# A fitted model's guesses for materials that may not exist

When SrMoNiP2 (#119) is calculated with ML-DFT-r2SCAN, the total solar absorptance of an opaque surface is 55 %.
When Cd2SnSiP4 (I-4) is calculated with ML-DFT-r2SCAN, the polaron binding energy E_pol (electron) is 6 meV.
When LaNi5Zn7 (P312) is calculated with ML-DFT-r2SCAN, the volume-normalised absorption cross-section of a small spherical particle in water over 400–700 nm is 17 μm²/μm³.
We ran ML-r2SCAN+rVV10 on ScSi(010) grown on PbS(100) and found that its closest atomic contact across the interface is 2.5 angstrom.
We ran ML-DFT-r2SCAN on ZnSiO3 (P-1) (at 300 K) and found that its median mean free path (MFP) of heat-conducting phonons is 42 nm.
We ran ML-DFT-HSE06 on Bi(TeO3)H (#14) and found that its estimated minimum vertical band gap in the presence of SOC is 3.5 eV.
We ran ML-r2SCAN+rVV10 on Gd2TeSeBrCl (Cm) and found that its mean atomic volume is 31 Å³ per atom.
When Ni3AuC (#221) is calculated with ML-DFT-r2SCAN, the bulk modulus under hydrostatic loading is 219 GPa.